- amorphous As5S61Nb29Se5: ML-r2SCAN+rVV10 (remark: a learned potential made the glass) formation energy per atom -0.75 eV atom⁻¹
- amorphous (HfO2)0.718(Ta2O5)0.218(Nb2O5)0.064: ML-r2SCAN+rVV10 (remark: a learned potential made the glass) formation energy per atom -3.38 eV atom⁻¹
- amorphous (WO3)0.513(In2O3)0.15(GeO2)0.238(Ga2O3)0.1: ML-r2SCAN+rVV10 (remark: a learned potential made the glass) formation energy per atom -2.02 eV atom⁻¹
- amorphous W15Sn14Se71: ML-r2SCAN+rVV10 (remark: a learned potential made the glass) formation energy per atom -0.32 eV atom⁻¹
- amorphous Hf0.77Al0.23O1.084N0.534: ML-r2SCAN+rVV10 (remark: a learned potential made the glass) formation energy per atom -2.93 eV atom⁻¹
- amorphous Ni72Ta28: ML-r2SCAN meta-GGA (remark: a learned potential made the glass) formation energy per atom -0.16 eV atom⁻¹
- amorphous (SiO2)0.667(Al2O3)0.333: ML-r2SCAN+rVV10 (remark: a learned potential made the glass) formation energy per atom -3.05 eV atom⁻¹
- amorphous Ti57Hf43 oxide: ML-r2SCAN+rVV10 (remark: a learned potential made the glass) formation energy per atom -3.49 eV atom⁻¹
- amorphous Co13P87: ML-r2SCAN+rVV10 (remark: a learned potential made the glass) formation energy per atom -0.16 eV atom⁻¹
- amorphous Ge40Sb14Se46: ML-r2SCAN+rVV10 (remark: a learned potential made the glass) formation energy per atom -0.09 eV atom⁻¹
- amorphous Al11Si22C11H56 (2.500 g/cm3): ML-r2SCAN+rVV10 (remark: a learned potential made the glass) formation energy per atom 0.11 eV atom⁻¹
- amorphous Se50La50 oxide: ML-r2SCAN+rVV10 (remark: a learned potential made the glass) formation energy per atom -2.41 eV atom⁻¹
- amorphous Zn3As16Sb20S61: ML-r2SCAN+rVV10 (remark: a learned potential made the glass) formation energy per atom -0.15 eV atom⁻¹
- amorphous (B2O3)0.5(Y2O3)0.5: ML-r2SCAN+rVV10 (remark: a learned potential made the glass) formation energy per atom -3.29 eV atom⁻¹
- amorphous (HfO2)0.765(Al2O3)0.117(Y2O3)0.117: ML-r2SCAN+rVV10 (remark: a learned potential made the glass) formation energy per atom -3.68 eV atom⁻¹
- amorphous Zr50Y33Hf17 oxynitride with 43% N: ML-r2SCAN+rVV10 (remark: a learned potential made the glass) formation energy per atom -2.83 eV atom⁻¹
- amorphous Zn0.84Zr0.16O0.58N0.387: ML-r2SCAN+rVV10 (remark: a learned potential made the glass) formation energy per atom -1.36 eV atom⁻¹
- amorphous (Y2O3)0.89(Ta2O5)0.11: ML-r2SCAN+rVV10 (remark: a learned potential made the glass) formation energy per atom -3.75 eV atom⁻¹
- amorphous W54Nb29Se14Bi3 oxide: ML-r2SCAN+rVV10 (remark: a learned potential made the glass) formation energy per atom -2.24 eV atom⁻¹
- amorphous Fe67Zn21Mg12: ML-r2SCAN meta-GGA (remark: a learned potential made the glass) formation energy per atom 0.13 eV atom⁻¹
- amorphous (SnO2)0.441(CaO)0.429(In2O3)0.13: ML-r2SCAN+rVV10 (remark: a learned potential made the glass) formation energy per atom -2.22 eV atom⁻¹
- amorphous Si56Pb28Ge8B8 oxide: ML-r2SCAN+rVV10 (remark: a learned potential made the glass) formation energy per atom -2.49 eV atom⁻¹
- amorphous (SiO2)0.53(TiO2)0.47: ML-r2SCAN+rVV10 (remark: a learned potential made the glass) formation energy per atom -3.09 eV atom⁻¹
- amorphous Sn49Co24Ga20Zn7 oxide: ML-r2SCAN+rVV10 (remark: a learned potential made the glass) formation energy per atom -1.80 eV atom⁻¹